Learned estimates of DFT results for known or invented materials (not calculations).

Formula & Space group & System & Method & Remark & Result \\
\hline
Ba4Ag2As2SeTe & No. 164 & - & ML-r²SCAN+rVV10 & - & bulk modulus 44.3 GPa \\
Na5BiO5 & No. 12 & - & ML-r2SCAN & - & formation energy -1.49 eV/atom \\
Ba15CaSn4Ti12O48 & No. 160 & - & ML-HSE06 & - & estimated band gap 4.41 eV \\
Th3Si5 & No. 43 & - & ML-r2SCAN & - & bulk modulus 104 GPa \\
K3GaSiO5 & Pna21 & - & ML-r2SCAN & - & hole mass 14.8 m_e \\
YScMgAg & No. 216 & - & ML-r2SCAN & - & plasma frequency 3.76 eV \\
W2MoTe2Se4 & P3m1 & neutral Mo vacancy, Mo-rich & ML-r²SCAN+rVV10 & - & formation energy 4.43 eV \\
VN on Ga2AsP(001) & - & - & ML-r2SCAN & - & interface energy 0.95 J/m² \\
Ba29MoO32 & No. 65 & neutral O monovacancy, O-rich limit & ML-r2SCAN & - & formation energy 4.92 eV \\
amorphous Ta48Mn27Si15Sc10 oxide & - & - & ML-r2SCAN & a learned potential made the glass & formation energy -2.71 eV/atom \\
amorphous Al0.8Mg0.2O1.4 on In2AsP & - & - & ML-r²SCAN with hybrid band edges & a learned potential made the glass; this method failed a lab check & electron barrier 3.10 eV \\
Pd with Sr in solid solution (600 K) & - & - & ML-r2SCAN & - & free energy of segregation to grain boundaries -1.07 eV \\
SrAgGa3(011) surface & No. 63 & - & ML-r2SCAN & - & work function 3.74 eV \\
Na2Li2ZrO4 & C2/m & - & ML-r2SCAN & - & hole mass 2.67 m_e \\
Ag2CdGeTe3S & No. 1 & - & ML-r2SCAN & - & bulk modulus 42.4 GPa \\
Na2PtS2 & No. 36 & - & ML-r2SCAN & without LO-TO splitting & highest zone-center phonon frequency 343 cm-1 \\